Approximate values from a learned model for materials that may not exist (not calculations)

We ran ML-r²SCAN with HSE06 band edges on the AlGaAs2(110)/Y interface (remark: this method failed a lab check) and found that its electron barrier is 0.7 eV.
When the 4H-SiC(000-1)/Ni4B3 interface is calculated with ML-r²SCAN with HSE06 band edges (remark: this method failed a lab check), the electron barrier is 1.1 eV.
We ran ML-r²SCAN with HSE06 band edges on ScSb on Si(001) (remark: this method failed a lab check) and found that its electron barrier is 0.2 eV.
We ran ML-r²SCAN with HSE06 band edges on the Ge(001)/AuPb2 interface (remark: this method failed a lab check) and found that its electron barrier is 0.7 eV.
We ran ML-r²SCAN with HSE06 band edges on the 6H-SiC(000-1)/YPb2 interface (remark: this method failed a lab check) and found that its electron barrier is 1.9 eV.
We ran ML-r²SCAN with HSE06 band edges on NiSb on 3C-SiC(001) (remark: this method failed a lab check) and found that its electron barrier is 0.7 eV.
When the GaAs(001)/Ru2Si interface is calculated with ML-r²SCAN with HSE06 band edges (remark: this method failed a lab check), the electron barrier is 0.7 eV.
When YZn12 on GaN(0001) is calculated with ML-r²SCAN with HSE06 band edges (remark: this method failed a lab check), the electron barrier is 1.2 eV.
When the GaN(10-10)/NiAs interface is calculated with ML-r²SCAN with HSE06 band edges (remark: this method failed a lab check), the electron barrier is 1.1 eV.
We ran ML-r²SCAN with HSE06 band edges on VPt2 on BP(001) (remark: this method failed a lab check) and found that its electron barrier is 1.3 eV.
We ran ML-r²SCAN with HSE06 band edges on the Si(001)/TiNiGa interface, with B segregation (remark: this method failed a lab check) and found that its electron barrier is 0.4 eV.
We ran ML-r²SCAN with HSE06 band edges on the c-BN(110)/YPd3 interface (remark: this method failed a lab check) and found that its electron barrier is 2.5 eV.
When the CdTe(110)/ZrOs interface is calculated with ML-r²SCAN with HSE06 band edges (remark: this method failed a lab check), the electron barrier is 0.0 eV.
When Hf2Cu on Si(001) is calculated with ML-r²SCAN with HSE06 band edges (remark: this method failed a lab check), the electron barrier is 0.3 eV.
We ran ML-r²SCAN with HSE06 band edges on the SiGe(001)/TaGe2 interface (remark: this method failed a lab check) and found that its electron barrier is 0.7 eV.
When the AlGaN2(0001)/CuTe interface is calculated with ML-r²SCAN with HSE06 band edges (remark: this method failed a lab check), the electron barrier is 1.1 eV.